ML estimates for possibly hypothetical materials:

When Zr2Ga8Ni7Pt2Au4 (Imm2, No. 44) is calculated with ML-DFT-r2SCAN, the V/N is 14.5 Å3/atom. When La3Fe6Ni4As2Ru7 (P3m1) is calculated with ML-DFT-r2SCAN, the Debye temperature TD is 341 K. When CsBiO2 (cesium bismuth oxide) (Pbcm, No. 57) is calculated with ML-GW (G0W0 from r²SCAN), the predicted direct gap Eg^dir is 4.74 eV. We ran ML-DFT-r2SCAN on MgCuRu2O8 (magnesium copper ruthenium oxide) (C2/m, No. 12) and found that its rms band velocity at the Fermi level is 1.39 ×10⁵ m/s. We ran ML-DFT-r2SCAN on ScGeP2 (P4/mmm, No. 123) and found that its single-crystal elastic constant C12 is 75 GPa. When BaCaOSe (P6_3mc, No. 186) is calculated with ML-DFT-r2SCAN, the in-plane (ab) hole effective mass is 1.92 m_e. When RbTi3Cr2Pb3O14 (P1) is calculated with ML-r²SCAN+U, the Young's modulus of elasticity is 117 GPa. When Ra3AsPd3Rh (P4/nmm, No. 129) is calculated with ML-DFT-r2SCAN, the density of states at the Fermi level is 0.408 per eV per atom. When NaTlCu2P2Se6 (P2_1/c, No. 14) is calculated with ML-r²SCAN+rVV10 and r²SCAN, the intensity of the strongest IR band is 412 km/mol. When TiSn2TeSeS6 (P-1, No. 2) is calculated with ML-r²SCAN+rVV10, the Young's modulus of elasticity is 37.8 GPa. We ran ML-DFT-r2SCAN on intermetallic Ti5NbNi4 (P4/mmm, No. 123) and found that its worst-axis ρ0λ is 26.9 ×10⁻¹⁶ Ω m². When the point defect S_i in Zn2SSe (R3m, No. 160) (in the growth limit that most favours this defect) is calculated with ML-r²SCAN+rVV10 with HSE06 band edges (remark: further charges may be stable), the defect formation energy of the +2 charge state for EF at the valence band edge is 2.19 eV.